{"compound": "Al2In2TeSe7", "space_group": "P21212", "method": "ML-r2SCAN and r2SCAN+rVV10", "static relative permittivity": 13.4}
{"compound": "K6Ti19GeWO45", "space_group": "Pcca", "method": "ML-r2SCANh", "static relative permittivity": 21.8}
{"compound": "CaMg3SiN4", "space_group": "I41/a", "method": "ML-r2SCANh", "static relative permittivity": 13.9}
{"compound": "strontium zinc ruthenium oxide (Sr6ZnRu2O12)", "space_group": "C2/m", "method": "ML-r2SCAN+U and HSE06", "static relative permittivity": 21.0}
{"compound": "CoPd3O6", "space_group": "Cmmm", "method": "ML-r2SCAN+U and HSE06", "static relative permittivity": 15.4}
{"compound": "Ba2Ca2HfTi2Ga8O22", "space_group": "P21/c", "method": "ML-r2SCAN", "static relative permittivity": 16.5}
{"compound": "LiAl3S4(SH)2", "space_group": "R3m", "method": "ML-r2SCAN", "static relative permittivity": 11.6}
{"compound": "C19H15NO5", "space_group": "P-1", "method": "ML-r2SCAN and r2SCAN+rVV10", "static relative permittivity": 4.21}
{"compound": "rubidium telluride (Rb2Te3)", "space_group": "R-3m", "method": "ML-HSEsol", "static relative permittivity": 11.9}
{"compound": "KRbNa3LiAl2F12", "space_group": "P21/m", "method": "ML-r2SCAN", "static relative permittivity": 7.2}
{"compound": "Sr4CoTaO8", "space_group": "Cmmm", "method": "ML-r2SCAN+U", "static relative permittivity": 16.1}
{"compound": "bismuth gallium oxide (BiGaO3)", "space_group": "Pnma", "method": "ML-r2SCAN", "static relative permittivity": 73}
{"compound": "Mn12NbH38C12NO12", "space_group": "P-1", "method": "ML-r2SCAN", "static relative permittivity": 6.12}
{"compound": "calcium chromium copper oxide (Ca2CrCuO6)", "space_group": "P21/c", "method": "ML-r2SCAN+U, with HSE06's ε∞", "static relative permittivity": 42.6}
{"compound": "RbYSiO4", "space_group": "R32", "method": "ML-r2SCAN", "static relative permittivity": 9.1}
{"compound": "MgZnGaSbN4", "space_group": "P-1", "method": "ML-r2SCAN", "static relative permittivity": 10.5}
{"compound": "sodium scandium zirconium oxide (NaScZrO4)", "space_group": "Pmc21", "method": "ML-r2SCANh", "static relative permittivity": 20.6}
{"compound": "potassium oxide (K2O)", "space_group": "Pmm2", "method": "ML-r2SCAN", "static relative permittivity": 8.6}
{"compound": "strontium manganese oxide (Sr16Mn8O29)", "space_group": "P1", "method": "ML-r2SCAN+U and PBEsol+U", "static relative permittivity": 16.3}
{"compound": "Cs2Ge2Se5", "space_group": "P32", "method": "ML-r2SCAN and r2SCAN+rVV10", "static relative permittivity": 7.4}
{"compound": "Ca2MnSr(CO3)4", "space_group": "P1", "method": "ML-r2SCAN+U and HSE06", "static relative permittivity": 8.6}
{"compound": "zirconium titanium vanadium fluoride (Zr2TiV3F18)", "space_group": "Fm-3m", "method": "ML-r2SCAN+U and HSE06", "static relative permittivity": 6.04}
{"compound": "calcium gallium oxide (CaGa2O4)", "space_group": "Pnma", "method": "ML-r2SCAN+rVV10", "static relative permittivity": 14.1}
{"compound": "CaAg2P2O7", "space_group": "R32", "method": "ML-r2SCAN", "static relative permittivity": 9.5}